# Machine-learning estimates for real and hypothetical materials (not first-principles results)

Calculations on Ti3O(0001) (P-31c) on a ScSi(010) (Cmcm) substrate with ML-r²SCAN+rVV10 yield a minimum atom–atom distance between film and substrate of 2.58 Å. With ML-r²SCAN+U, we obtain for triclinic Ca10FeO11 (P-1) an elastic constant C44 of 77.2 GPa. With ML-r²SCAN+rVV10, we obtain for C12H10ZnN2O6 (Pmn21) an elastic constant C13 of 16 GPa. Calculations on monoclinic Tl2Te5 (Cc) with ML-r²SCAN and r²SCAN+rVV10 yield a highest LO frequency of the IR-active modes of 158 cm^-1. With ML-r²SCAN+rVV10, we obtain for orthorhombic Ra2HfS4 (Pbam) a predicted E_g (direct) of 1.73 eV. Calculations on hexagonal Sr4AgSn3 (P6/mmm) with ML-r2SCAN meta-GGA yield an ε″ (interband, 1 eV) of 11.1. With ML-HSE06, on the structure from r²SCAN, of the electrons alone, at long wavelengths, we obtain for monoclinic gadolinium stannate (C2/m) an optical anisotropy Δn of 0.039. Calculations on Mo8Ge19Te73 glass (at.%) with ML-r²SCAN+rVV10 (remark: a learned potential made the glass) yield a mean bond distance of 2.690 Å. Calculations on monoclinic La9Al12FeNiH2 (C2) with ML-r2SCAN meta-GGA yield a real part of the dielectric function at 633 nm of -0.3. With ML-r2SCAN meta-GGA, we obtain for hexagonal UCdIn (P-62m) an ε″ (interband, 1.25 eV) of 36.5. Calculations on Lu0.84Ta0.12La0.04O0.648N0.648 glass with ML-r²SCAN+rVV10 (remark: a learned potential made the glass) yield a mean bond distance of 2.245 Å. With ML-r2SCAN meta-GGA, we obtain for La3AuGeS7 (P63) a highest electromechanical coupling constant K² (thickness mode) of 1.67 %.